Estimates only: a machine-learned model predicted what each named method would give, and no value below is a calculation or measurement. Some random noise has been added.

The work of separation for gold(111) on MoN-terminated molybdenum mononitride (11-20) with 5.4 atoms/nm² of H between them (remark: not checked against measurements), according to ML-predicted r2SCAN, is 1.00 J m-2.
The ML-predicted HSE06 value of the pairing energy (isolated defects minus complex) for neutral pair from neutral constituents for Ni in an interstitial position next to Mn in an interstitial position in baddeleyite (zirconium dioxide) is 0.63 eV.
For substitutional Al complexed with Cl in an interstitial position in cubic diamond (C), the binding energy (positive if they attract) (between neutral defects) at the ML-predicted HSE06 level of theory is about 3.4 eV.
The ML-predicted r2SCAN+rVV10 prediction for the interfacial work of separation of palladium(001) on tin dioxide (101) with an amount of H equivalent to 1/4 ML trapped beneath the film (remark: this method failed a lab check: a work of adhesion's change between two substrates) is about 1.9 J m-2.
If ML-predicted r2SCAN is used for copper(111) bonded to Ti-terminated Ti2SC(0001) with O at a dose of 1.3e15 cm^-2 in between (remark: not checked against measurements), the resulting work of adhesion (energy per area to part the interface into relaxed surfaces, leaving the impurity where the energy is lower) is 0.62 J m-2.
Property: segregation energy (negative when the best interface site is more stable than a site inside the semiconductor); system: a single Co interstitial at the interface that silicon(001) forms with a-ErLaO3 (remark: an idealized interface; a learned potential made the glass); ML-predicted r2SCAN value: about -0.7 eV.
According to ML-predicted HSE06, the E_b (> 0 is attractive) for neutral pair from neutral constituents for the Si-Te pair (SiO–TeO) in cuprite Cu2O equals about 0.0 eV.
Density functional theory with ML-predicted r2SCAN puts the interfacial dopant segregation energy for an extra Cu atom between lattice sites at the interface of trimolybdenum silicide (A15) on germanium(001) (remark: an idealized interface) at about -1.7 eV.
